Machine-learning estimates, not calculations

Q: What does estimated r2SCAN+rVV10 give for tetragonal TmOI(001)/cubic NaCl(100)?
A: The interfacial work of separation is 0.2 J m-2.

Q: What does estimated r2SCAN+rVV10 give for the rock salt-type TaC(001)/Ag(001) interface (remark: this method has passed no lab check, and failed one on pairs that react)?
A: The interfacial work of separation is 1.7 J m-2.

Task: estimate the estimated r2SCAN+rVV10 result for bcc Na(100)/zircon-type TaBO4(110) (remark: this method failed a lab check: work of separation).
Answer: interfacial work of separation 0.8 J m-2

Q: What does estimated r2SCAN+rVV10 give for orthorhombic BaZnF4(010)/orthorhombic BaSiO3(001)?
A: The interfacial work of separation is 0.6 J m-2.

Q: What does estimated r2SCAN+rVV10 give for the Zr-terminated 211 MAX-type Zr2SnC(0001)/Pb(001) interface (remark: this method has passed no lab check, and failed one on pairs that react)?
A: The interfacial work of separation is 2.5 J m-2.

Task: estimate the estimated r2SCAN+rVV10 result for fcc Al(111)/ilmenite-type CaSnO3(0001) (remark: this method failed a lab check: work of separation).
Answer: interfacial work of separation 0.6 J m-2

Q: What does estimated r2SCAN+rVV10 give for tetragonal TiAlN2(001) [rock salt (100)]/monoclinic In2Ge2O7(010) (remark: this method failed a lab check: work of separation)?
A: The interfacial work of separation is 2.4 J m-2.

Q: What does estimated r2SCAN+rVV10 give for orthorhombic ZrPtGe(100)/trigonal Sc2C(0001)?
A: The interfacial work of separation is 3.4 J m-2.